Surrogate-model predictions

At the ML-r²SCAN+rVV10 level, Y3Ge5(010) (Fdd2) grown on CaGe2O5(10-1) (P-1) (remark: this method failed a lab check: work of separation) shows a work of separation of 1.69 J/m².
According to ML-r²SCAN+rVV10, Nb3Pt(110) (Pm-3n) grown on Sc4C3(110) (I-43d) (remark: this method failed a lab check: work of separation) has a work of separation of 4.2 J/m².
At the ML-r²SCAN+rVV10 level, ZrRu(111) (Pm-3m) grown on ScTaO4(010) (P2/c) (remark: this method failed a lab check: work of separation) shows a work of separation of 1.9 J/m².
At the ML-r²SCAN+rVV10 level, Im-3m W(100) on I4/mmm MoSi2(101) shows a work of separation of 4.8 J/m².
At the ML-r²SCAN+rVV10 level, InAs(110) (F-43m) grown on CaSe(100) (Fm-3m) shows a work of separation of 0.5 J/m².
At the ML-r²SCAN+rVV10 level, NdGa2(0001) (P6/mmm) grown on YI3(0001) (R-3) (remark: this method failed a lab check: work of separation) shows a work of separation of 0.87 J/m².
At the ML-r²SCAN+rVV10 level, F-43m InP(110) on Fm-3m CoO(100) shows a work of separation of 0.63 J/m².
At the ML-r²SCAN+rVV10 level, TaRu(101) (P4/mmm) grown on Mo(100) (Im-3m) shows a work of separation of 4.84 J/m².
According to ML-r²SCAN+rVV10, I4/mmm In(101) on Pnnm RuP2(001) (remark: this method failed a lab check: work of separation) has a work of separation of 1.98 J/m².
At the ML-r²SCAN+rVV10 level, MgGeN2(100) (Pna2_1) grown on CsICl2(11-20) (R-3m) shows a work of separation of 0.75 J/m².
According to ML-r²SCAN+rVV10, Pd(111) (Fm-3m) grown on V2C(010) (Pbcn) has a work of separation of 4.68 J/m².
At the ML-r²SCAN+rVV10 level, Fm-3m NbN(100) on Pm-3m RuAl(100) shows a work of separation of 6.26 J/m².
According to ML-r²SCAN+rVV10, BN(0001) (P6_3/mmc) grown on MgAl2C2(10-11) (P-3m1) has a work of separation of 0.36 J/m².
At the ML-r²SCAN+rVV10 level, P63/mmc Tb(0001) on P63/mmc Ti2GaC(0001) shows a work of separation of 3.12 J/m².
According to ML-r²SCAN+rVV10, NdSF(001) (P4/nmm) grown on ZnSb(100) (Pbca) has a work of separation of 0.52 J/m².
At the ML-r²SCAN+rVV10 level, WB(001) (I4_1/amd) grown on LaH2(110) (Fm-3m) shows a work of separation of 1.91 J/m².